Crystal; Symmetry; Case; Functional; Remark; Result
ScAlO₂; #63; -; ML-r2SCAN; -; energy of formation -2.95 eV/atom
TiPdGe on top of Ge (111); -; -; ML-r2SCAN; -; interface energy 0.84 J/m²
mullite-type Bi₂Al₄O₉ (100) on a cubic TlBr (110) substrate; -; -; ML-r2SCAN+rVV10; this method failed a lab check; work of separation 0.43 J/m²
amorphous ZrO₂/largely disordered Y interface; -; -; ML-r2SCAN; a learned potential made the glass; unrelaxed work of separation 5.14 J/m²
YAu₃(101); #139; -; ML-r2SCAN; -; work function 4.70 eV
Sr₀.₅Ca₀.₅Hf₀.₂₅Sn₀.₇₅O₃/PbHfO₃ heterojunction, coherently strained to (001)-oriented KTaO₃; -; -; an ML model of a dielectric-dependent hybrid+SOC; this method failed a lab check; hole barrier from the first layer into the second -1.42 eV
NbZn₃ on top of F-terminated diamond (110); -; -; ML-r2SCAN; -; interface energy -3.35 J/m²
Sr3Tc on amorphous ZrO2; -; -; ML-r2SCAN; "a learned potential made the glass; this method failed a lab check"; effective work function 3.54 eV
amorphous SiO₂/HfO₂ with a mixed-oxide dipole layer (75% Ba, 25% In); -; -; ML-r2SCAN; "a learned potential made the glass; this method failed a lab check; the HfO2 is largely crystalline"; threshold shift -1.149 V
AcAl₂; #141; -; ML-r2SCAN; -; energy of formation -0.44 eV/atom
Zr3Ir on BAs(001); -; -; ML-r2SCAN with HSE06 band edges; this method failed a lab check; electron barrier 1.00 eV
LiGaPo₂(110); #122; -; ML-RPBE; -; adsorption energy of OH by RPBE 0.27 eV
Sr₅In₄Al; #123; -; ML-r2SCAN; -; energy of formation -0.44 eV/atom
Sc₃MgIn(101); #107; -; ML-r2SCAN; -; work function 3.39 eV
bcc W (100) on a monoclinic As₂Te₃ (001) substrate, fit 2; -; -; ML-r2SCAN+rVV10; this method failed a lab check; work of separation 3.60 J/m²
Co₄O₃(AsO₄)₂(101̄); #2; from the bulk band edges; ML-r2SCAN+U; -; ionization energy 7.20 eV
La4CoCu6Pd; P-3m1; -; ML-r2SCAN; -; plasma frequency 2.74 eV
SrPd₂S₄; #11; -; ML-r2SCANh; -; electronic permittivity 8.0
HfVO₄; #63; -; ML-r2SCAN+U and HSE06; -; static permittivity 14.4
ZnSe(102); #51; -; ML-r2SCAN; -; surface energy 0.33 J/m2
Tb on top of ZnO (0001); -; -; ML-r2SCAN; -; interface energy -7.10 J/m²
Cu (111)/Nb-terminated Nb₂AlC (0001) (211 MAX type); -; -; ML-r2SCAN+rVV10; this method failed a lab check; work of separation 4.31 J/m²
TiNiSn; #216; neutral nickel monovacancy, Ni-rich; ML-r2SCAN; -; defect formation energy 2.24 eV
NaNbWO6; P-421m; -; ML-r2SCAN; -; static permittivity 85
Ba₂CrNbO₆; #225; -; ML-r2SCAN+U; -; bulk modulus 170 GPa
amorphous 48.8In₂O₃-40BaO-5.6P₂O₅-5.6Al₂O₃ (mol%); -; -; ML-r2SCAN+rVV10; a learned potential made the glass; density 5.89 g/cm³
W3IrB3; Cmcm; (112) surface; ML-r2SCAN; -; adsorption energy of O by r2SCAN -1.40 eV
TiLa₃O₆; #185; -; ML-r2SCAN; -; energy of formation -3.58 eV/atom
Ca3Si2O7; P21/c; Ti on Ca's site; an ML model of the study of a defect (r2SCAN, against HSE06's band edges); further charges may be stable; defect's formation energy in mid-gap, under the growth that favours it 0.09 eV
amorphous Si₀.₄₇Sc₀.₃₄Sr₀.₁₃Ti₀.₀₆O₁.₃₆₆N₀.₂₂₂; -; -; ML-r2SCAN; a learned potential made the glass; formation energy -2.98 eV/atom
ScCu₃Si₄(011); #25; -; ML-RPBE; -; adsorption energy of Cl by RPBE -1.40 eV
amorphous Ta14Sb86; -; -; an ML model of a learned potential; -; density 5.70 g/cm³